Estimated by a model fitted to DFT

{"compound": "monoclinic Ga2O3", "system": "carbon atom at an interstitial site paired with a lithium interstitial", "method": "ML-predicted HSE06", "binding energy (positive if they attract) (Fermi level at the host's own trapped hole's level) [eV]": -0.51}
{"compound": "rutile GeO2", "space_group": "P42/mnm", "system": "Sb_Ge-Y_Ge complex", "method": "ML-HSE06", "binding energy associated with Sb_Ge(+1) + Y_Ge(-1) → Sb_Ge–Y_Ge(0) [eV]": 0.43}
{"compound": "zinc-blende GaAs", "system": "Cd_Ga-N_As complex", "method": "ML-predicted HSE06", "equilibrium binding energy at mid-gap [eV]": 0.49}
{"compound": "corundum (Al2O3)", "system": "Zn atom occupying an Al site beside Na substituting for Al", "method": "ML-predicted HSE06", "stabilization energy of the pair in Na_Al(0) + Zn_Al(0) → Na_Al–Zn_Al(0) [eV]": 0.68}
{"compound": "bixbyite Y2O3", "system": "K at an interstitial site and the Ti-on-Y substitution on neighbouring sites", "method": "estimated HSE06", "binding energy (positive if they attract) (Fermi level at mid-gap) [eV]": 0.18}
{"compound": "m-HfO2", "system": "W at a site normally held by Hf paired with Li on the Hf sublattice at nearest-neighbour distance", "method": "ML-HSE06", "binding energy (positive if they attract) (Li_Hf(-3) + W_Hf(0) → Li_Hf–W_Hf(-3)) [eV]": 0.17}
{"compound": "zinc-blende InP", "system": "interstitial Cu directly beside Sn on the In sublattice", "method": "estimated HSE06", "binding energy (positive if they attract) (Fermi level at the conduction band's bottom) [eV]": -0.29}
{"compound": "silicon", "system": "one In atom in place of a host Si atom and N at an interstitial site side by side", "method": "ML-estimated HSE06", "binding energy when E_F lies at mid-gap [eV]": 1.02}
{"compound": "zinc-blende AlAs", "system": "complex of K at an Al site and S in place of one As atom", "method": "ML-HSE06", "binding energy for K_Al(-2) + S_As(+1) → K_Al–S_As(-1) [eV]": 1.52}
{"compound": "wurtzite AlN", "space_group": "P63mc", "system": "complex of Fe replacing an Al atom and an extra, interstitial Li atom", "method": "ML-estimated HSE06", "association energy for Fe_Al(-1) + Li_i(+1) + e⁻ → Fe_Al–Li_i(-1) [eV]": 1.16}
{"compound": "4H-SiC", "system": "first-neighbour pair formed by Ag on the Si sublattice and As substituting for Si", "method": "estimated HSE06", "reaction energy gain for Ag_Si(0) + As_Si(+1) → Ag_Si–As_Si(+1) [eV]": 0.12}
{"compound": "SiGe, ordered as zinc blende (the real alloy is random)", "system": "C on Ge's site next to P on Ge's site", "method": "estimated HSE06", "binding energy of the pair in charge state +1 [eV]": -0.13}